Estimated by a model fitted to DFT

According to surrogate r2SCAN+rVV10, P-31c Ti3O(0001) on Pm-3m LaZn(111) has a work of separation of 2.8 J/m². At the surrogate r2SCAN+rVV10 level, Cmc21 MoP2(010) on Pmn21 Cu3PSe4(010) (remark: this method failed a lab check: work of separation) shows a work of separation of 0.6 J/m². At the surrogate r2SCAN+rVV10 level, YGa2(0001) (P6/mmm) grown on CaZn2As2(0001) (P-3m1) (remark: this method failed a lab check: work of separation) shows a work of separation of 2.4 J/m². At the surrogate r2SCAN+rVV10 level, I4/m Nb4N5(100) on P6/mmm VB2(10-11) shows a work of separation of 2.3 J/m². At the surrogate r2SCAN+rVV10 level, NiMnSb(111) (F-43m) grown on BaSnF6(11-20) (R-3) (remark: this method failed a lab check: work of separation) shows a work of separation of 1.4 J/m². According to surrogate r2SCAN+rVV10, Im-3m Fe(110) on R-3m CuGaO2(11-20) (remark: this method failed a lab check: work of separation) has a work of separation of 1.9 J/m². At the surrogate r2SCAN+rVV10 level, R-3m SrSn2As2(0001) on Pnma Sr2Sn(100) (remark: this method failed a lab check: work of separation) shows a work of separation of 0.7 J/m². At the surrogate r2SCAN+rVV10 level, V3Sn(100) (Pm-3n) grown on PdHg(101) (P4/mmm) shows a work of separation of 2.5 J/m². According to surrogate r2SCAN+rVV10, Hf2Si(211) (I4/mcm) grown on FeRh(100) (Pm-3m) has a work of separation of 4 J/m². According to surrogate r2SCAN+rVV10, the V(110)/β-gallia-structured Ga2O3(010) interface (remark: this method failed a lab check: a work of adhesion's change between two substrates) has a work of separation of 3.9 J/m². According to surrogate r2SCAN+rVV10, TaB2(10-11) (P6/mmm) grown on YAg(111) (Pm-3m) has a work of separation of 2.6 J/m². According to surrogate r2SCAN+rVV10, GeS(001) (Pnma) grown on HfO2(001) (P42/nmc) has a work of separation of 0.4 J/m².